Estimated by a model fitted to DFT

* ZrRu(110) [Pm-3m]/HfB2(10-11) [P6/mmm]: ML-estimated r2SCAN+rVV10 W_sep 4.48 J m-2
* LaMg3(111) [Fm-3m]/BaSi2O5(100) [Pnma]: ML-estimated r2SCAN+rVV10 (remark: this method failed a lab check: work of separation) W_sep 0.93 J m-2
* P63/mmc RhTe(10-10) on P63mc MoN(11-20): ML-estimated r2SCAN+rVV10 W_sep 1.56 J m-2
* GaN(10-10) [P63mc]/HfO2(001) [Pbca]: ML-estimated r2SCAN+rVV10 W_sep 1.72 J m-2
* Ti2N(111) [P42/mnm]/Ru(10-10) [P63/mmc]: ML-estimated r2SCAN+rVV10 W_sep 5.44 J m-2
* YB2(10-11) [P6/mmm]/Pr2O3(110) [Ia-3]: ML-estimated r2SCAN+rVV10 (remark: this method failed a lab check: work of separation) W_sep 1.53 J m-2
* MgPd(110) [Pm-3m]/RbO(011) [Immm]: ML-estimated r2SCAN+rVV10 (remark: this method failed a lab check: work of separation) W_sep 0.49 J m-2
* Ni(110) [Fm-3m]/IrGe(001) [Pnma]: ML-estimated r2SCAN+rVV10 W_sep 3.59 J m-2
* ScNbO4(010) [P2/c]/BaAgSb(10-10) [P63/mmc]: ML-estimated r2SCAN+rVV10 W_sep 0.63 J m-2
* WTe2(001) [Pmn21]/PdGe(111) [Pnma]: ML-estimated r2SCAN+rVV10 W_sep 1.13 J m-2
* Pt2Ge(10-10) [P-62m]/InOF(011) [Fddd]: ML-estimated r2SCAN+rVV10 (remark: this method failed a lab check: work of separation) W_sep 1.15 J m-2
* Pt(111) [Fm-3m]/CuAl(001) [C2/m]: ML-estimated r2SCAN+rVV10 W_sep 4.23 J m-2
* TbMg(110) [Pm-3m]/GaP(100) [F-43m]: ML-estimated r2SCAN+rVV10 (remark: this method failed a lab check: work of separation) W_sep 2.41 J m-2
* Cu2ZnSnS4(001) [I-4]/Cu3TaS4(100) [P-43m]: ML-estimated r2SCAN+rVV10 W_sep 1.24 J m-2
* C2/m CuAl(10-1) on P4/mmm PdHg(101): ML-estimated r2SCAN+rVV10 W_sep 2.48 J m-2
* InTe(100) [Fm-3m]/LaMg2(100) [Fd-3m]: ML-estimated r2SCAN+rVV10 W_sep 2.12 J m-2
* RbHgF3(110) [Pm-3m]/Ca3SiO(100) [Pnma]: ML-estimated r2SCAN+rVV10 W_sep 3.13 J m-2
* R-3c Ni3C(10-14) on P4/mmm K2PdCl4(001): ML-estimated r2SCAN+rVV10 (remark: this method failed a lab check: work of separation) W_sep 1.27 J m-2
* Sb2Se3(100) [Pnma]/LiAlSi(110) [F-43m]: ML-estimated r2SCAN+rVV10 W_sep 0.81 J m-2
* Ce(001)/V-terminated 211 MAX-type V2AlC(0001): ML-estimated r2SCAN+rVV10 (remark: this method has passed no lab check, and failed one on pairs that react) W_sep 3.28 J m-2
* GeO2(100) [P42/mnm]/CuScO2(10-10) [P63/mmc]: ML-estimated r2SCAN+rVV10 W_sep 0.51 J m-2
* Pbcn W2C(101) on Pnma SnSe(100): ML-estimated r2SCAN+rVV10 (remark: this method failed a lab check: work of separation) W_sep 2.02 J m-2
* Au(001)/ruthenium diboride-type OsB2(110): ML-estimated r2SCAN+rVV10 (remark: this method has passed no lab check, and failed one on pairs that react) W_sep 2.78 J m-2
* Pt2Si(112) [I4/mmm]/ScCl3(0001) [R-3]: ML-estimated r2SCAN+rVV10 (remark: this method failed a lab check: work of separation) W_sep 0.29 J m-2